At the ML-r²SCAN level, ZrGaB2 (#62) shows a net magnetization of 0.00 μB per atom.